orthorhombic MoH5ClO4PSc (P212121) / ML-r2SCAN+rVV10 / equivalent Debye temperature for the first phonon frequency moment: 1522 K
SrV4O8 (C2/m) / ML-r2SCAN+U / equivalent Debye temperature for the first phonon frequency moment: 715 K
trigonal Sr6N3I2Br (P-3m1) / ML-r2SCAN / equivalent Debye temperature for the first phonon frequency moment: 308 K
BaZr(BO3)2 (R-3c) / ML-r2SCAN / equivalent Debye temperature for the first phonon frequency moment: 947 K
TiSb2N3O9F5 (P1) / ML-r2SCAN+rVV10 / equivalent Debye temperature for the first phonon frequency moment: 844 K
orthorhombic MoAuB (Pnma) / ML-r2SCAN / equivalent Debye temperature for the first phonon frequency moment: 513 K
triclinic Ba7Fe2Ni2W2O20 (P1) / ML-r2SCAN+U / equivalent Debye temperature for the first phonon frequency moment: 586 K
triclinic Mg4Cu8Sn3PbSe4S12 (P1) / ML-r2SCAN / equivalent Debye temperature for the first phonon frequency moment: 354 K
monoclinic La2SnO5 (C2/c) / ML-r2SCAN / equivalent Debye temperature for the first phonon frequency moment: 564 K
ZrVO4 (Cmmm) / ML-r2SCAN+U / equivalent Debye temperature for the first phonon frequency moment: 705 K
monoclinic Sr3CaSn4O12 (Pm) / ML-r2SCAN / equivalent Debye temperature for the first phonon frequency moment: 610 K
orthorhombic Pt3O2(SO3) (Cmc21) / ML-r2SCAN+rVV10 / equivalent Debye temperature for the first phonon frequency moment: 767 K